Estimates, from a fitted model

In contrast, Ba7Ga13 has an ML-estimated volume per atom of 27.7 Å³.
The ML-estimated band gap of Al0.84B0.16N is on the order of 5.96 electronvolts.
Nominal ML-estimated band gap of AgCu3S2: 1.29 eV
For the model, Ag3Ba2Ge3La9S23 gets an ML-estimated band gap of 2.48 eV.